Estimated by a model fitted to DFT

Within ML-r²SCAN+rVV10, Mg$_2$Si (110) [Fm$\bar{3}$m] on a SiC (100) [F$\bar{4}$3m] substrate is found to have an ideal work of separation of 3.3 J m⁻².